Properties predicted by machine learning for real and hypothetical materials.

Pb(111)–ML MoSSe (Se side down) interface | ML-r²SCAN+rVV10 with HSE06 band edges (remark: this method failed a lab check) | Schottky barrier height for electrons 0.60 eV
monolayer PdSe2 on Al(111) | ML-r²SCAN+rVV10 with HSE06 band edges (remark: this method failed a lab check) | Schottky barrier height for electrons 0.93 eV
Cd(10-10)–ML GeS interface | ML-r²SCAN+rVV10 with HSE06 band edges (remark: this method failed a lab check) | Schottky barrier height for electrons 0.84 eV
monolayer WSi2N4 on Nb(110) | ML-r²SCAN+rVV10 with HSE06 band edges (remark: this method failed a lab check) | Schottky barrier height for electrons 0.53 eV
monolayer HfSe2 on In(101) | ML-r²SCAN+rVV10 with HSE06 band edges (remark: this method failed a lab check) | Schottky barrier height for electrons 0.18 eV
Sc(0001)–ML Bi2Se3 interface | ML-r²SCAN+rVV10 with HSE06 band edges (remark: this method failed a lab check) | Schottky barrier height for electrons -0.56 eV
Sn(101)–ML GaTe interface | ML-r²SCAN+rVV10 with HSE06 band edges (remark: this method failed a lab check) | Schottky barrier height for electrons 0.62 eV
Rh(100)–ML Sb2Te3 interface | ML-r²SCAN+rVV10 with HSE06 band edges (remark: this method failed a lab check) | Schottky barrier height for electrons -0.12 eV